Surrogate-model predictions

Q: What does ML-estimated r2SCAN+rVV10 give for MoP(10$\bar{1}$0) on Ru$_{2}$B$_{3}$(10$\bar{1}$2)?
A: The work of separation (WoS) is 3 J/m2.

Q: What does ML-estimated r2SCAN+rVV10 give for YB$_{2}$(10$\bar{1}$1) on LiF(100) (remark: this method failed a lab check: work of separation)?
A: The work of separation (WoS) is 0.65 J/m2.

Q: What does ML-estimated r2SCAN+rVV10 give for Y$_{3}$Ge$_{5}$(011) on MgAl$_{2}$O$_{4}$(100) (remark: this method failed a lab check: work of separation)?
A: The work of separation (WoS) is 1.97 J/m2.

Task: estimate the ML-estimated r2SCAN+rVV10 result for MoC(10$\bar{1}$1) on Cu(100).
Answer: work of separation (WoS) 3.15 J/m2

Task: estimate the ML-estimated r2SCAN+rVV10 result for Mo$_{2}$N(001) on Nb(100).
Answer: work of separation (WoS) 3.94 J/m2

Task: estimate the ML-estimated r2SCAN+rVV10 result for Ca(111) on SrO-ended SrTiO3(001) (cubic perovskite structure) (remark: this method failed a lab check: a work of adhesion's change between two substrates).
Answer: interfacial cleavage energy 0.62 J/m2

Task: estimate the ML-estimated r2SCAN+rVV10 result for V$_{3}$Sn(100) on ferroelectric orthorhombic HfO$_{2}$(100) (remark: this method failed a lab check: work of separation).
Answer: work of separation (WoS) 2.39 J/m2

Task: estimate the ML-estimated r2SCAN+rVV10 result for Li(110) on Ac(110).
Answer: work of separation (WoS) 1.12 J/m2

Q: What does ML-estimated r2SCAN+rVV10 give for VB(010) on Cu$_{3}$AsS$_{4}$(110) (remark: this method failed a lab check: work of separation)?
A: The work of separation (WoS) is 2.87 J/m2.

Q: What does ML-estimated r2SCAN+rVV10 give for Im-3m W(110) on R-3m TlBiS2(0001) (remark: this method failed a lab check: work of separation)?
A: The work of separation (WoS) is 0.74 J/m2.

Task: estimate the ML-estimated r2SCAN+rVV10 result for Fd-3m LaRu2(110) on P63/mmc LiO(11-20) (remark: this method failed a lab check: work of separation).
Answer: work of separation (WoS) 4.99 J/m2

Task: estimate the ML-estimated r2SCAN+rVV10 result for IrGe(011) on MoN(10$\bar{1}$1).
Answer: work of separation (WoS) 3.22 J/m2

Task: estimate the ML-estimated r2SCAN+rVV10 result for Pm-3m ScPd3(110) on Cmce KO(110) (remark: this method failed a lab check: work of separation).
Answer: work of separation (WoS) 1.01 J/m2

Q: What does ML-estimated r2SCAN+rVV10 give for Hf$_{2}$S(10$\bar{1}$2) on Ni$_{2}$Si(100)?
A: The work of separation (WoS) is 4.14 J/m2.

Q: What does ML-estimated r2SCAN+rVV10 give for ErMg(111) on Mg$_{4}$Nb$_{2}$O$_{9}$(0001) (remark: this method failed a lab check: work of separation)?
A: The work of separation (WoS) is 2.27 J/m2.

Q: What does ML-estimated r2SCAN+rVV10 give for BiTaO$_{4}$(110) on hexagonal GaN(10$\bar{1}$0)?
A: The work of separation (WoS) is 1.46 J/m2.